Surrogate-model predictions

Within surrogate r2SCAN+rVV10, P-3m1 dititanium oxide (01-11) deposited on Pnma lead bromide (001) (remark: this method failed a lab check: work of separation) is found to have a work of separation of 1.23 J/m².

Within surrogate r2SCAN+rVV10, Fm-3m actinium dihydride (111) deposited on F-43m gallium arsenide (111)B (remark: this method failed a lab check: work of separation) is found to have a work of separation of 1.79 J/m².

Within surrogate r2SCAN+rVV10, P42/mnm tantalum dioxide (110) deposited on P4/mbm Nb3B2(111) is found to have a work of separation of 3.11 J/m².

Pnma nickel monosilicide (011) deposited on P-3m1 SrZn2As2(10-11) was studied in surrogate r2SCAN+rVV10 (remark: this method failed a lab check: work of separation), where its work of separation equals 1.41 J/m².